These calculated values have been blurred a little, so none is exact

Compound	Symmetry	System	Theory	Remark	Result
ordered Hf0.5Zr0.5O2	Pc, no. 7	gallium–fluorine complex (Ga_Hf–F_O), long-range-ordered alloy	approximate HSE06	-	(+/0) donor level above the valence band 0.76 eV
ferroelectric orthorhombic hafnium oxide	-	hydrogen–tantalum complex (H_i–Ta_Hf)	approximate HSE06	some electrons of Ta_Hf–H_i(-5) may be the host's own	(3-/5-) transition level above the valence band 5.55 eV
gallium nitride	-	hydrogen–oxygen complex (H_i–O_N)	approximate HSE06	-	(2+/0) transition level above the valence band 2.36 eV
monoclinic ZrO2	P21/c	Ca on Zr's site next to Ca on Zr's site	approximate HSE06	the host may rearrange around Ca_Zr–Ca_Zr(+1); a lower state of Ca_Zr–Ca_Zr(+1) may be missing; the host may rearrange around Ca_Zr–Ca_Zr(0)	(+/0) donor level above the valence band 0.63 eV
corundum (alumina)	-	germanium–calcium complex (Ge_Al–Ca_Al)	approximate HSE06	some electrons of Ca_Al–Ge_Al(-3) may be the host's own; some electrons of Ca_Al–Ge_Al(-4) may be the host's own	(3-/4-) transition level above the valence band 8.24 eV